{"formula": "GdTlV5O14(PO4)", "sg": "P1", "xc": "ML-r²SCAN", "maximum on-site magnetic moment [μB]": 6.8}
{"formula": "gallium(III) nitride", "sg": "F4̄3m", "case": "nitrogen vacancy", "xc": "ML-r2SCAN with HSE06 band edges", "remark": "further charges may be stable", "(0/−1) defect level below the bottom of the conduction band [eV]": 0.01}
{"formula": "BiMnAs₂", "sg": "C2/m", "xc": "ML-r²SCAN", "N(EF) [per eV per atom]": 0.321}
{"formula": "Ag2Ga2S3Se", "sg": "C2", "xc": "ML-r2SCAN+rVV10 and r2SCAN", "electron polaron effective mass [m₀]": 0.172}